Machine-learning estimates, not calculations

anatase TiO2, F on O's site next to Sc on Ti's site
functional: surrogate HSE06
remark: shallow levels aren't counted
transition level for +1/0 relative to the VBM: 0.74 eV

2H-AlN, Br_N substitution paired with tungsten at an aluminum site
functional: estimated HSE06
binding energy (positive if they attract) (Br_N(+1) + W_Al(0) → Br_N–W_Al(+1)): 1.81 eV

zinc-blende SiGe, nearest-neighbour pair of Bi substituting for Ge and a vacancy left by a missing Ge atom, an ordered alloy
functional: ML-HSE06
reaction energy gain for Bi_Ge(+1) + v_Ge(-1) → Bi_Ge–v_Ge(0): 0.81 eV

zinc-blende GaP, one As atom in place of a host Ga atom immediately neighbouring the Be-on-Ga substitution
functional: ML-predicted HSE06
remark: shallow levels aren't counted
E(0/-1) − E_VBM: 1.51 eV

cubic BAs, nearest-neighbour configuration of an interstitial F atom and Mn at an interstitial site
functional: ML-predicted HSE06
binding energy for all-neutral constituents: 2.24 eV

monoclinic HfO2, Nb on the Hf sublattice in the first coordination shell of F substituting for O
functional: ML-predicted HSE06
remark: shallow levels aren't counted
thermodynamic +2/+1 level above the valence band: 3.39 eV

InGaZnO4 (P2/m), 1NN complex of P at a site normally held by In with a vacancy on the O sublattice, an ordered alloy
functional: ML-predicted HSE06
remark: shallow levels aren't counted
+2/0 ionization level above the VBM: 2.81 eV

MgO (Fm-3m), K on Mg's site next to Sr on Mg's site
functional: ML-HSE06
remark: shallow levels aren't counted
energy of the +1/0 transition above the valence band top: 0.58 eV

Hf0.5Zr0.5O2 in hafnia's polar orthorhombic form, with Hf and Zr in alternate (001) planes, O_i defect paired with Mn substituting for Zr at nearest-neighbour distance
functional: ML-HSE06
energy gain upon Mn_Zr(-1) + O_i(0) → Mn_Zr–O_i(-1): 0.55 eV

sinoite (Si2N2O), nearest-neighbor pair of Ta on the Si site and a Ta_Si substitution
functional: ML-predicted HSE06
binding energy associated with Ta_Si(0) + Ta_Si(+1) → Ta_Si–Ta_Si(+1): 0.84 eV

4H-SiC (P63mc), gallium replacing a silicon atom paired with ruthenium at a silicon site
functional: ML-predicted HSE06
binding energy of the complex formed via Ga_Si(-1) + Ru_Si(0) → Ga_Si–Ru_Si(-1): 0.13 eV

β-Ga2O3, substitutional Y on the Ga sublattice paired with a Ga vacancy
functional: ML-estimated HSE06
remark: shallow levels aren't counted
(+1/0) level measured from the valence band maximum: 1.16 eV